Surrogate-model predictions

| Crystal | Symmetry | Case | Method | Result |
|---|---|---|---|---|
| 2H-aluminium nitride | - | O_i-Zr_Al pair | estimated HSE06 | association energy for neutral pair from neutral constituents (isolated defects minus complex) 2.38 eV |
| monoclinic HfO2 | P21/c | Ag on Hf's site next to B on Hf's site | ML-predicted HSE06 | association energy for Ag_Hf (q = -3) + B_Hf (q = -1) -> (Ag_Hf-B_Hf) (q = -4) (isolated defects minus complex) 0.19 eV |
| diamond cubic elemental silicon | Fd-3m | Li_i-F_i pair | surrogate HSE06 | association energy for Fermi level at the valence band maximum (isolated defects minus complex) -0.14 eV |
| wurtzite gallium mononitride | - | Zn_Ga-Ag_Ga pair | ML-predicted HSE06 | association energy for Ag_Ga (q = +1) + Zn_Ga (q = 0) -> (Ag_Ga-Zn_Ga) (q = +1) (isolated defects minus complex) 0.49 eV |
| quartz (silicon(IV) oxide) | P3_221 | Sr_Si-C_Si pair | ML-predicted HSE06 | association energy for C_Si (q = 0) + Sr_Si (q = -1) -> (C_Si-Sr_Si) (q = -1) (isolated defects minus complex) 1.73 eV |
| indium gallium zinc oxide | P2/m | Sc_Ga-P_In pair, an ordered alloy | estimated HSE06 | association energy for neutral pair from neutral constituents (isolated defects minus complex) 0.27 eV |
| sinoite (disilicon dinitride oxide) | - | Ni_i-Li_i pair | ML-predicted HSE06 | association energy for Li_i (q = -1) + Ni_i (q = 0) -> (Li_i-Ni_i) (q = -1) (isolated defects minus complex) 1.11 eV |
| cubic yttrium(III) oxide | - | Li_i-I_O pair | surrogate HSE06 | association energy for I_O (q = -1) + Li_i (q = +1) -> (I_O-Li_i) (q = 0) (isolated defects minus complex) 0.66 eV |